Machine-learning estimates, not calculations

At the estimated HSE06 level, a F atom occupying a N site paired with interstitial Cl in zinc-blende BN (remark: shallow levels aren't counted) shows a 0/-1 ionization level above the VBM of 4.86 eV.